Output of a DFT surrogate for materials that may not exist

When the (01-12) surface of MnCN2 in R-3m (from the bulk band edges) is calculated with ML-hybrid DFT (HSE06), the ionization potential is 5.38 eV.

When monoclinic La6ScBW2O18(130) surface in #12 (from the bulk band edges) is calculated with ML-hybrid DFT (HSE06), the ionization potential is 7.04 eV.

We ran ML-DFT (r2SCAN) on monoclinic Ba2SnCl8(010) surface in #12 (from the bulk band edges) and found that its ionization potential is 7.39 eV.

We ran ML-hybrid DFT (HSE06) on orthorhombic RaCaMgP2(110) surface in #36 (from the bulk band edges) and found that its ionization potential is 3.21 eV.

We ran ML-hybrid DFT (HSE06) on orthorhombic NaSMoN(112) surface in #62 (from the bulk band edges) and found that its ionization potential is 4.14 eV.

We ran ML-DFT (r2SCAN) on the (100) surface plane of orthorhombic Gd2O2(SeO4) in #68 (from the bulk band edges) and found that its ionization potential is 6.50 eV.

When orthorhombic Lu3Al2CuO8(210) surface in #17 (from the bulk band edges) is calculated with ML-hybrid DFT (HSE06), the ionization potential is 5.37 eV.

We ran ML-hybrid DFT (HSE06) on orthorhombic ordered K0.4Li0.6Si2As3(310) surface in #36 (from the bulk band edges) and found that its ionization potential is 4.97 eV.

When rhombohedral Ba3(RhO3)2(10-11) surface in #167 (from the bulk band edges) is calculated with ML-DFT (r2SCAN), the ionization potential is 2.86 eV.

We ran ML-hybrid DFT (HSE06) on the (100) surface of Hf2GeSiO8 in I-4 (from the bulk band edges) and found that its ionization potential is 8.98 eV.

When tetragonal Rb2CuCl4(101) surface in #123 (from the bulk band edges) is calculated with ML-hybrid DFT (HSE06), the ionization potential is 7.04 eV.

When orthorhombic SrSn4Se5(110) surface in #72 (from the bulk band edges) is calculated with ML-r2SCAN+rVV10, the ionization potential is 4.00 eV.